Machine-learning estimates, not calculations

- ZnSe, 0 state of the interstitial Mo atom, zinc-blende: ML-estimated r2SCAN migration barrier 1 eV